{"formula": "CaN4Pd15", "sg": "P4/mmm", "xc": "ML-DFT-r2SCAN", "−ε′/ε″ (633 nm)": 0.2}
{"formula": "BeOs3Sr2Si4", "sg": "P-4m2", "xc": "ML-DFT-r2SCAN", "net magnetic moment μ [μ_B/atom]": 0.00}